Machine-learning estimates, not calculations

[estimated DFT-HSE06] rutile O₂Sn (P4₂/mnm), pair made of Ta on the Sn site and C at an interstitial site: E_b (Fermi level at the valence band maximum, isolated defects minus complex) = -1.16 eV
[ML-predicted DFT-HSE06] 2H-MoS₂ (P6₃/mmc), pair made of F on the S site and Li at an interstitial site (remark: shallow levels aren't counted): ε(2+/1+) − E_v = 0.15 eV
[ML-predicted DFT-HSE06] m-HfO₂, pair made of B on the Hf site and S on the O site: E_b ((B(Hf)–S(O))⁵⁺ formed from B(Hf)¹⁻ + S(O)⁶⁺, isolated defects minus complex) = 5.04 eV
[ML-estimated DFT-HSE06] AlN, pair made of Re on the Al site and Fe at an interstitial site: E_b (Fermi level in the middle of the gap, isolated defects minus complex) = 0.29 eV
[estimated DFT-HSE06] β-Ga₂O₃ (C2/m), pair made of Ca on the Ga site and Nb on the Ga site: E_b ((Ca(Ga)–Nb(Ga))¹⁻ formed from Ca(Ga)¹⁻ + Nb(Ga)⁰, isolated defects minus complex) = 0.12 eV
[estimated DFT-HSE06] GaSb, pair made of F on the Sb site and a vacancy on the Ga sublattice (remark: shallow levels aren't counted): E_c − ε(0/1-) = 0.62 eV
[estimated DFT-r2SCAN] TiO2 (I41/amd), Ge migration by the interstitial mechanism, anatase, charge +2: migration barrier = 1.11 eV
[ML-estimated DFT-HSE06] Si, pair made of a substitutional Ag dopant and Cr at an interstitial site (remark: shallow levels aren't counted): ε(0/1-) − E_v = 0.89 eV